Task: estimate the ML-r2SCAN result for C2H8INS (space group P21/c) (temperature: 300).
Answer: isotropic average of the lattice thermal conductivity tensor at 300 K without isotopic disorder (phonon Boltzmann equation, r2SCAN meta-GGA) 0.9 W m-1 K-1

Task: estimate the ML-r2SCAN result for YCoB4 (space group I4/mmm) (remark: without LO-TO splitting).
Answer: highest phonon wavenumber at q = 0 (without LO–TO splitting) 1054 cm⁻¹

Q: What does ML-r2SCAN+rVV10 give for MnI2 in bilayer form (remark: this method failed a lab check)?
A: The work of separation is 0.20 J/m^2.

Task: estimate the ML-r2SCAN with HSE06 band edges result for a vacancy on the tin sublattice in Cs3Sn3Hg3Bi (space group Pm) (remark: further charges may be stable).
Answer: acceptor level (-/0) above E_v 0.5 eV

Task: estimate the ML-r2SCAN result for largely disordered Sr3Ag deposited on a-ZrO2, interfacial oxygen 2 nm⁻² (remark: a learned potential made the glass).
Answer: unrelaxed W_ad 3.3 J/m^2

Task: estimate the ML-HSE06 result for RbLiY2O4 (space group Cmcm).
Answer: ΔH_f -2.9 eV per atom

Q: What does ML-HSE06 with spin–orbit coupling give for the Zn0.625Cd0.375Se0.3125Te0.6875/InSb0.25As0.75 interface (substrate: GaSb(110)) (remark: this method failed a lab check)?
A: The band offset VBM(Zn0.625Cd0.375Se0.3125Te0.6875) − VBM(InAs0.75Sb0.25) is -0.6 eV.

Task: estimate the ML-r2SCAN result for an amorphous SiO2/HfO2 stack with a layer of polonium oxide at a cation areal density of 10.9×10¹⁴ cm⁻² (remark: a learned potential made the glass; this method failed a lab check; the HfO2 is largely crystalline).
Answer: threshold-voltage change (ΔV_TH) -0.84 V

Q: What does ML-r2SCAN+rVV10, quasi-harmonic to first order give for Y2Zn8Ag14Ge7Te32 (space group P2/m)?
A: The mean linear thermal expansion coefficient at 300 K from r2SCAN is 8 ppm/K.

Task: estimate the ML-r2SCAN result for Nb4CoSe3 (space group Pmmm).
Answer: intraband plasma frequency 2.6 eV

Task: estimate the ML-r2SCAN with HSE06 band edges result for fluorine on the oxygen site in columbite-type zinc metavanadate (remark: further charges may be stable).
Answer: donor level (0/+) above E_v 2.5 eV

Task: estimate the ML-r2SCAN result for the (100) surface plane of BiAl31N32 (space group P-43m).
Answer: valence band maximum below the vacuum level 4.4 eV

Q: What does ML-r2SCAN with HSE06 band edges give for nitrogen on the oxygen site in Mg5CdO6 (space group C2/m) (optimal growth conditions for forming the defect) (remark: further charges may be stable)?
A: The formation energy with the Fermi level at midgap is 3.8 eV.

Q: What does ML-r2SCAN+rVV10 with HSE06 band edges give for CdTe (110) with a BaSe (100) overlayer?
A: The band offset VBM(BaSe) − VBM(CdTe) is -0.6 eV.

Q: What does ML-r2SCAN+rVV10 give for a-Si0.69Ca0.31O1.57N0.08 (remark: a learned potential made the glass)?
A: The modulus of elasticity is 73 GPa.

Task: estimate the ML-r2SCAN+U result for BeSO4 (beryllium sulfate) (space group Cmcm) (remark: without LO-TO splitting).
Answer: highest phonon wavenumber at q = 0 (without LO–TO splitting) 1288 cm⁻¹